Estimated by a model fitted to DFT

Formula  Symmetry  System  Theory  Remark  Transition level ε(1−/2−) measured from the VBM [eV]
ferroelectric orthorhombic HfO2  -  Y_Hf–Co_i center  estimated HSE06  shallow levels aren't counted  5.19
alpha-Al2O3  R-3c, #167  Ag_Al–Ti_Al center  ML-HSE06  shallow levels aren't counted  5.11
wurtzite AlN  -  In_Al–Ni_Al center  surrogate HSE06  shallow levels aren't counted  5.04